crystal  symmetry  method  predicted band-gap energy [eV]
Ca6NO10H7F4  P21  ML-HSE06 hybrid DFT  4.8